K6Na2LiAl3Bi6 (P63mc) by ML-HSE06 -> optical dielectric constant 8.3
AsPSe3 (Ima2) by ML-HSE06 -> optical dielectric constant 5.88
Ca2TiO4 (C2/m) by ML-r²SCAN -> ε_elec from r2SCAN 3.97
InGaTeSe2 (Cc) by ML-r²SCAN -> ε_elec from r2SCAN 7.64
Cu3Ta2O8 (P-1) by ML-r2SCAN and HSE06 -> optical dielectric constant 4.43
CaZnF4 (I41/amd) by ML-r²SCAN -> optical dielectric constant 2.16
Zn3InAsSe3 (R3m) by ML-r²SCAN -> ε_elec from r2SCAN 7.54
PbTa2O6 (P4/mmm) by ML-r2SCANh -> optical dielectric constant 5.24
Ba2ZnAs2 (Cmc21) by ML-HSE06 -> optical dielectric constant 9.1
CuH (P-3m1) by ML-r2SCAN and r2SCAN+rVV10 -> optical dielectric constant 10.4
CaCu2Se2 (P-3m1) by ML-r²SCAN -> ε_elec from r2SCAN 8.1
Li7TaO6 (R3) by ML-r²SCAN -> ε_elec from r2SCAN 3.22